Estimates from a network trained on simulations (not first-principles results).

Compound & Method & n-type Schottky barrier height [eV] \\
\hline
Pb(111) on Sr-ended SrZrO3(101) (orthorhombic perovskite structure) & ML-r2SCAN+rVV10 with HSE06 band edges & 2.16 \\
MgTiO$_{3}$(10$\bar{1}$4) covered by In(101) & ML-r2SCAN+rVV10 with HSE06 band edges & 0.90 \\
Bi$_{2}$O$_{3}$($\bar{1}$01) covered by Au(111) & ML-r2SCAN+rVV10 with HSE06 band edges & 2.07 \\
Cd(0001) on Zr-ended CaZrO3(010) (orthorhombic perovskite structure) & ML-r2SCAN+rVV10 with HSE06 band edges & 2.02 \\
CuZn(110) on SnO2(100) (rutile structure) & ML-r2SCAN+rVV10 with HSE06 band edges & -0.40 \\
polar orthorhombic hafnia-type HfO$_{2}$(210) covered by Cd(0001) & ML-r2SCAN+rVV10 with HSE06 band edges & 2.34 \\
MgWO$_{4}$(010) covered by V(110) & ML-r2SCAN+rVV10 with HSE06 band edges & 0.55 \\
LaPO$_{4}$(001) covered by Rh(001) & ML-r2SCAN+rVV10 with HSE06 band edges & 3.69 \\
YPO$_{4}$(100) covered by Ce(111) & ML-r2SCAN+rVV10 with HSE06 band edges & 2.57 \\
Ni(001) on Li2O(110) (antifluorite structure) & ML-r2SCAN+rVV10 with HSE06 band edges & 3.47 \\
SrO-terminated SrTiO$_{3}$(001) covered by Au(111) & ML-r2SCAN+rVV10 with HSE06 band edges & 2.28 \\
Hf-terminated SrHfO$_{3}$(010) covered by Bi(0001) & ML-r2SCAN+rVV10 with HSE06 band edges & 3.12 \\